Predictions of a model fitted to DFT for real and hypothetical materials

We ran ML-r²SCAN+rVV10 on Hg8H12ClNO3 (P1) and found that its crystal binding energy relative to isolated atoms is 2.27 eV/atom.

When Cu2BeSiTe4 (Pc) is calculated with ML-r2SCAN meta-GGA, the crystal binding energy relative to isolated atoms is 3.36 eV/atom.

When KMnTc2O8 (P-3m1) is calculated with ML-r2SCAN meta-GGA, the crystal binding energy relative to isolated atoms is 4.98 eV/atom.

We ran ML-r2SCAN meta-GGA on AgMgGaS3 (I-42d) and found that its crystal binding energy relative to isolated atoms is 3.69 eV/atom.

We ran ML-r2SCAN meta-GGA on CaCPdGe2 (I-4m2) and found that its crystal binding energy relative to isolated atoms is 4.63 eV/atom.

When Cu16Hg7MnSn8Se24S8 (P1) is calculated with ML-r2SCAN meta-GGA, the crystal binding energy relative to isolated atoms is 3.13 eV/atom.

We ran ML-r2SCAN meta-GGA on Ag3ZrSe4 (R3) and found that its crystal binding energy relative to isolated atoms is 3.64 eV/atom.

We ran ML-r2SCAN meta-GGA on Ca2CdMnS4 (P2/m) and found that its crystal binding energy relative to isolated atoms is 4.19 eV/atom.